K2SiSeS2 in P-1 by ML-HSE06 -> predicted band gap 3.72 eV